Y2C/AlGaAs2 (001) contact / ML-r2SCAN with HSE06 band edges (remark: this method failed a lab check) / n-SBH 0.45 eV
HfGe2N4 (P-3m1) / ML-hybrid DFT (HSE06) / predicted band gap 2.45 eV
ZnGa4As4Te (I-4) / ML-r2SCANh / formation energy -0.47 eV atom⁻¹
Ba5Ta2CuGe4O19 (P21/c), N on O's site / ML-r2SCAN+rVV10 with HSE06 band edges (remark: further charges may be stable) / transition level ε(-/0) measured from the VBM 2.09 eV
melt-quenched amorphous Ti0.51Al0.49O1.343N0.275 / ML-DFT (r2SCAN) (remark: a learned potential made the glass) / total dielectric constant (electronic + ionic) 18.8
Gd2WO6 (P212121) / ML-DFT (r2SCAN) (remark: without LO-TO splitting) / highest optical phonon frequency at Γ 851 cm⁻¹
CsPbAsSe3 (P213) / ML-hybrid DFT (HSE06) / predicted band gap 2.26 eV
Sr2Ta15O32 (R-3) / ML-DFT (r2SCAN) (remark: without LO-TO splitting) / highest optical phonon frequency at Γ 857 cm⁻¹
Mg2Zr6Cu12Mo3Pd (P-3m1) / ML-DFT (r2SCAN) / formation energy -0.13 eV atom⁻¹
(001) V2WIr3 surface (P4/mmm) / ML-RPBE / ΔE_Cl (RPBE) -1.63 eV
melt-quenched amorphous Si64H24C12 (2.216 g/cm3) / ML-r2SCAN+rVV10 (remark: a learned potential made the glass) / energy of formation ΔE_f 0.20 eV atom⁻¹
La5Bi4 (C2/m), (001) surface / ML-r2SCAN+rVV10 / specific surface energy 0.84 J/m²
(331) Ta3Ir surface (Fm-3m) / ML-DFT (r2SCAN) / specific surface energy 3.12 J/m²
Ru3Ti on amorphous SiO2 / ML-DFT (r2SCAN) (remark: a learned potential made the glass; this method failed a lab check) / effective work function of the metal on the dielectric 4.22 eV
Nb2FeRuGe2 (Pm) / ML-DFT (r2SCAN) / predicted band gap 0.52 eV
LaAgInGa2 (I-4m2) / ML-DFT (r2SCAN) / predicted band gap 0.00 eV
C8H8ClIO (P21/c) / ML-r2SCAN+rVV10 / hole effective mass 6.0 mₑ
amorphous Ga52Y48 oxide / ML-DFT (r2SCAN) (remark: a learned potential made the glass) / predicted electronic gap counting tail states 3.69 eV
AlVO4 (I-4), nitrogen on the oxygen site (N_O) / ML-hybrid DFT (HSE06) (remark: further charges may be stable) / transition level ε(0/+) measured from the VBM 1.20 eV
(0001) Pb2BiTe4 surface (R-3m) / ML-r2SCAN+rVV10 / specific surface energy 0.17 J/m²
Ca2CuZn2N3 (P63/mmc), magnesium on the calcium site (MgCa) / ML-r2SCAN with HSE06 band edges (remark: further charges may be stable) / transition level ε(-/0) measured from the VBM 1.58 eV
(110) ScWFe2 surface (Fm-3m) / ML-DFT (r2SCAN) / electron work function 4.05 eV
Mg3H2O2 (R-3m), for T = 300 K / ML-DFT (r2SCAN) / κ_L (isotopically pure) 19.3 W/(m·K)
YAs/AlGaN2 (10-10) contact / ML-DFT (r2SCAN) / interface energy 1.55 J/m²